R-3m RbSmS2(10-14) on P63/m Ca5P3O12F(0001) was studied in ML-r2SCAN+rVV10 (remark: this method failed a lab check), where its work of separation equals 0.67 J/m². Within ML-r2SCAN+rVV10, the Re(0001)/NaTaO3(120) interface (remark: this method failed a lab check) is found to have a work of separation of 1.21 J/m².